Formula & Space group & Functional & Remark & Result \\
\hline
orthorhombic TiZn4Zr & Immm & ML-r²SCAN & - & shear modulus μ 75 GPa \\
orthorhombic NbNi & Cmcm & ML-r²SCAN & - & estimated energy gap 0.00 eV \\
non-crystalline indium zinc oxide (In0.56Zn0.44O1.28) & - & ML-r2SCAN+rVV10 & a learned potential made the glass & density ρ 6.43 g cm⁻³ \\
cubic C6Co20Mn3 & Fm-3m & ML-r²SCAN & without LO-TO splitting & highest optical phonon frequency at Γ 649 cm⁻¹ \\